Surrogate-model predictions (not first-principles results).

Formula	Space group	Case	Method	Remark	Result
Ba₃Te₂O₉	R3̄c, no. 167	-	ML-HSE06	-	ion-clamped dielectric constant 3.42
CuC₆O₄N₆H₄	P2₁/c, no. 14	-	ML-r2SCAN	without LO-TO splitting	highest Γ-point phonon frequency 3368 cm^-1
amorphous Ag48Ga18Se34	-	-	ML-r²SCAN with HSE06's shift	a learned potential made the glass; this method failed a lab check	predicted Tauc optical gap 1.21 eV
MgNiIn₄	I4/mcm, no. 140	Ni–In exchange defect, charge: 0	ML-r2SCAN	-	E_f (close antisite pair) 1.54 eV